Surrogate-model predictions for known or invented materials:

According to ML-DFT-r2SCAN, TiMo2Be9 [R-3m] has a plasma frequency ω_p of 3.24 eV.